Estimated by a model fitted to DFT

[surrogate r2SCAN+rVV10] Cu3Au(111) on Ga-ended Ti2GaC(0001) (211 MAX structure) (remark: this method has passed no lab check, and failed one on pairs that react): separation work = 2.9 J/m^2
[surrogate r2SCAN+rVV10] hexagonal YSi₂(10-10) grown on rhombohedral CaSnO₃(10-14) (remark: this method failed a lab check: work of separation): ideal work of separation (W_sep) = 1.4 J/m^2